Approximate values from a learned model for real and hypothetical materials (not calculations).

When non-crystalline SiLaAlO<sub>x</sub> (Si:La:Al = 46:37:17) is calculated with ML-hybrid DFT (HSE06) (remark: a learned potential made the glass), the predicted electronic band gap taking tail states into account is 5.7 eV. When non-crystalline Si-Al-Ti-O-N (cation ratio Si:Al:Ti = 58:37:5, N/(N+O) = 0.4) is calculated with ML-DFT (r2SCAN) (remark: a learned potential made the glass), the predicted electronic band gap taking tail states into account is 2.3 eV.